Compound & Symmetry & Theory & n-type DOS effective mass [m_0] \\
\hline
monoclinic C2H10Co2F4N2O6As2 & C2/c & ML-r²SCAN+rVV10 & 11.1 \\